Predictions of a model fitted to DFT for known or invented materials (not simulated directly).

Compound & Space group & Method & Shear modulus μ [GPa] \\
\hline
Y12ScP4RhSe6 & Pm & ML-r2SCAN & 48.8 \\